# Predictions of a model fitted to DFT

Ti3BrCl7 (P3m1) was studied in ML-r2SCAN+rVV10 shifted to the HSE06 gap, where its refractive index at long wavelengths equals 2.04.
Within ML-r²SCAN, Ti2FeNiB8 (Cm) is found to have a bulk over shear modulus of 1.30.
CrCu4Al (P222_1) was studied in ML-r²SCAN, where its cohesive energy equals 3.85 eV/atom.
CrMo2Se6 (P4/mbm) was studied in ML-r2SCAN+rVV10, where its reflectance (450 nm) equals 40.4 %.